Estimated by a model fitted to DFT

The F_O-Sn_Al pair in sapphire (Al2O3) was studied in ML-predicted HSE06, where its binding energy (positive if they attract) (Fermi level at mid-gap) equals -0.59 eV.